Estimates for ideal, clean interfaces

Compound	Method	Remark	Work of separation W_sep [J/m2]
cubic K2O (111) with a hexagonal SrPd5 (10-10) overlayer	ML-estimated r2SCAN+rVV10	this method failed a lab check: work of separation	1
rhombohedral BiAlO3 (11-20) with a rhombohedral Ti5Al2C3 (0001) overlayer	ML-estimated r2SCAN+rVV10	this method failed a lab check: work of separation	4.4
hexagonal Nb2GaC (0001) with an AlB2-type ThNi2 (0001) overlayer	ML-estimated r2SCAN+rVV10	-	5
L12 CuAu3 (111) with a hexagonal NbN (10-10) overlayer	ML-estimated r2SCAN+rVV10	-	1.3
orthorhombic BaCu2Se2 (100) with a hexagonal PtSn (10-10) overlayer	ML-estimated r2SCAN+rVV10	this method failed a lab check: work of separation	1.5
C2/m CuAl(10-1) on Pbam Ru5Si3(100)	ML-estimated r2SCAN+rVV10	-	4.5
Fm-3m SnF3(100) on Pm-3m KMnF3(100)	ML-estimated r2SCAN+rVV10	-	0.6
bcc Mo (111) with a B2 ErMg (111) overlayer	ML-estimated r2SCAN+rVV10	-	3.6
Fm-3m Cu(110) on Pbcn V2C(010)	ML-estimated r2SCAN+rVV10	-	3.5
cubic LiBr (100) with a C15 MgCu2 (110) overlayer	ML-estimated r2SCAN+rVV10	this method failed a lab check: work of separation	0.5
tetragonal SrMoO4 (101) with a cubic LaMg (100) overlayer	ML-estimated r2SCAN+rVV10	this method failed a lab check: work of separation	1.2
hexagonal GaS (0001) with a rhombohedral Sb (01-15) overlayer	ML-estimated r2SCAN+rVV10	this method failed a lab check: work of separation	0.2
D0a TaNi3 (001) with a cubic YPd3 (100) overlayer	ML-estimated r2SCAN+rVV10	-	3.5
orthorhombic Ag3PS4 (010) with a B2 TiTc (111) overlayer	ML-estimated r2SCAN+rVV10	this method failed a lab check: work of separation	3.1
cubic LiBr (100) with a cubic Rb2Se (110) overlayer	ML-estimated r2SCAN+rVV10	-	0.4
trigonal CaMg2Bi2 (0001) with a cubic Cs2PtCl6 (111) overlayer	ML-estimated r2SCAN+rVV10	-	0.6